These calculated values have been blurred a little, so none is exact.

With approximate DFT-HSE06, the binding energy (positive if they attract) (N_S(0) + v_Mo(0) → N_S–v_Mo(0)) for the complex formed by a nitrogen substitutional on sulfur and a molybdenum monovacancy in 2H-MoS₂ (remark: N_S–v_Mo can rearrange into a lower defect) is about 0.68 eV.
Note on vacancy-mediated ruthenium diffusion on the titanium sublattice in C1 Ti1 (Fm3̄m, rock-salt) (remark: The search reached its limit of time before it had tried every likely hop, so a lower path is likelier than usual; The C atoms round a vacancy of Ti can bond to each other in many ways, of which a search meets only some): migration barrier (in all three dimensions) with approximate DFT-r2SCAN is 5.37 eV.
In the case of the complex formed by a silicon substitutional on aluminum and an aluminum monovacancy in w-AlN, the transition level above valence band (0/-1) from approximate DFT-HSE06 is 2.14 eV.
Entry for P replacing As at the interface between AlAs and the GaAs(001) substrate (1.56×10¹⁴ atoms/cm²): approximate DFT-r2SCAN segregation energy (from the interior of GaAs) = about -0.2 eV.
When the F interstitial at the interface between Ge and the Si(001) substrate (1.69×10¹⁴ atoms/cm²) is treated with approximate DFT-HSE06, the energy relative to the main interface site (as an interstitial, in the interior of Si) is 0.1 eV.
The approximate DFT-HSE06 data give the migration barrier (in all three dimensions) for diffusion of interstitial gold in O2 Ti1 (I4₁/amd, anatase, 1+ charge state) as about 0.7 eV.
Based on approximate DFT-HSE06, the binding energy (positive if they attract) (between neutral defects) for the complex formed by an indium substitutional on hafnium and a lutetium substitutional on hafnium in monoclinic HfO₂ (P2₁/c) (remark: the host may rearrange around In_Hf–Lu_Hf(0)) is estimated at 1.82 eV.
Checked the approximate DFT-HSE06 migration barrier (within the (0 0 1) plane) for diffusion of interstitial tantalum in Ga1 N1 (P6₃mc, wurtzite, 2+ charge state, unpaired electrons: 1) and got about 1.16 eV.
